compound	symmetry	case	method	frequency at which the normalised accumulated lattice thermal conductivity reaches 90% [cm-1]
Ba9Sn3P2	P-3m1	temp. 300 K	ML-r²SCAN	100
VTiF6	R-3	temp. 300 K	ML-r2SCAN+U	252
TlCa7W8O32	P4_2/mnm	temp. 300 K	ML-r²SCAN	189
Zn2NiWO6	R3	temp. 300 K	ML-r2SCAN+U	155
Ba3Si6O9N4	P3	at 300 K	ML-r²SCAN	306
Al4SnO8	C2/m	temp. 300 K	ML-r²SCAN	285
BaCe2CoTe5	I4/mcm	temp. 300 K	ML-r²SCAN	107
Cu3Sr2WO6	C2/m	temp. 300 K	ML-r2SCAN+U	154
CsSnAs	C2/m	temp. 300 K	ML-r2SCAN+rVV10	78
Zn3Y2Sr2PtO10	C2/m	temp. 300 K	ML-r²SCAN	172
LaCa2VN4	Pmn2_1	temp. 300 K	ML-r²SCAN	171
AlSe4	C2/c	temp. 300 K	ML-r2SCAN+rVV10	100